Estimates for ideal, clean interfaces

## CuPd(110) on top of CaMoO4(001) (scheelite type)
ML-estimated r2SCAN+rVV10 results
remark: this method failed a lab check: a work of adhesion's change between two substrates
work of separation: 0.74 J m⁻²